| Crystal | Space group | System | Theory | Result |
|---|---|---|---|---|
| Os3As2S4 | P21 | - | ML-r²SCAN | mean lattice thermal conductivity with one isotope of each element at 300 K by the Boltzmann equation in r2SCAN 25.5 W/(m K) |
| InK₃O₈V₂ | P-3m1 | - | ML-r²SCAN | mean lattice thermal conductivity with one isotope of each element at 300 K by the Boltzmann equation in r2SCAN 1.22 W/(m K) |
| Ag₂K₂Se₄Zr | P4₂/mcm | temperature: 300 | ML-r2SCAN+rVV10 | mean lattice thermal conductivity with one isotope of each element at 300 K by the Boltzmann equation in r2SCAN 0.64 W/(m K) |
| barium gallate | P2₁/c | - | ML-r²SCAN | mean lattice thermal conductivity with one isotope of each element at 300 K by the Boltzmann equation in r2SCAN 1.46 W/(m K) |
| Mg₃SSe₆Te₂ | P1 | at a temperature of 300 K | ML-r2SCAN+rVV10 | isotopically pure lattice thermal conductivity 1.45 W/(m K) |
| AlLiO₆TeZn | Pna2₁ | at a temperature of 300 K | ML-r2SCAN+U | isotopically pure lattice thermal conductivity 4.4 W/(m K) |
| BaGa₂Se₄ | I422 | at a temperature of 300 K | ML-r2SCAN+rVV10 | isotopically pure lattice thermal conductivity 2.79 W/(m K) |
| NbO₇Y₃ | Cmcm | at a temperature of 300 K | ML-r²SCAN | isotopically pure lattice thermal conductivity 2.25 W/(m K) |
| ordered Sr₃SbAs₀.₅P₀.₅ | P2/c | at a temperature of 300 K | ML-r2SCAN+rVV10 | isotopically pure lattice thermal conductivity 0.84 W/(m K) |
| cuprous sulfide | P-31c | temperature: 300 | ML-r²SCAN | mean lattice thermal conductivity with one isotope of each element at 300 K by the Boltzmann equation in r2SCAN 0.88 W/(m K) |
| NaW2O4I2Br3 | P-1 | temperature: 300 | ML-r2SCAN+rVV10 | mean lattice thermal conductivity with one isotope of each element at 300 K by the Boltzmann equation in r2SCAN 2.01 W/(m K) |
| As₂Cd₂Zn | I4₁/acd | at a temperature of 300 K | ML-r2SCAN+rVV10 | isotopically pure lattice thermal conductivity 0.76 W/(m K) |
| In₃LiP₂S₂ | Fmm2 | at a temperature of 300 K | ML-r²SCAN | isotopically pure lattice thermal conductivity 10.6 W/(m K) |
| Cl₄GdS₄Sc₃ | Ccc2 | at a temperature of 300 K | ML-r²SCAN | isotopically pure lattice thermal conductivity 2.12 W/(m K) |
| MnO₆Ru₂Ti | R3 | at a temperature of 300 K | ML-r2SCAN+U | isotopically pure lattice thermal conductivity 10.0 W/(m K) |
| FeGaO₈P₂ | Immm | at a temperature of 300 K | ML-r²SCAN | isotopically pure lattice thermal conductivity 6.7 W/(m K) |